These calculated values have been blurred a little, so none is exact

| formula | space group | system | theory | remark | result |
|---|---|---|---|---|---|
| HfO2 | Pca21 | N on O's site next to Ti on Hf's site | approximate HSE06 | - | pair binding energy ((N<sub>O</sub>–Ti<sub>Hf</sub>)<sup>-</sup> formed from N<sub>O</sub><sup>-</sup> + Ti<sub>Hf</sub><sup>0</sup>, > 0 is attractive) 0.04 eV |
| alpha-aluminum oxide | - | aluminum-site silicon paired with aluminum-site zirconium (Si<sub>Al</sub>–Zr<sub>Al</sub>) | approximate HSE06 | - | pair binding energy ((Si<sub>Al</sub>–Zr<sub>Al</sub>)<sup>0</sup> formed from Si<sub>Al</sub><sup>+</sup> + Zr<sub>Al</sub><sup>-</sup>, > 0 is attractive) 2.66 eV |
| 4H-SiC | P63mc | Ge on Si's site next to S on C's site | approximate HSE06 | - | pair binding energy ((Ge<sub>Si</sub>–S<sub>C</sub>)<sup>0</sup> formed from Ge<sub>Si</sub><sup>0</sup> + S<sub>C</sub><sup>0</sup>, > 0 is attractive) 0.12 eV |
| wurtzite gallium(III) nitride | - | nitrogen-site arsenic paired with gallium-site calcium (As<sub>N</sub>–Ca<sub>Ga</sub>) | approximate HSE06 | As_N–Ca_Ga can rearrange into a lower defect | pair binding energy (E<sub>F</sub> at the CBM, > 0 is attractive) -0.45 eV |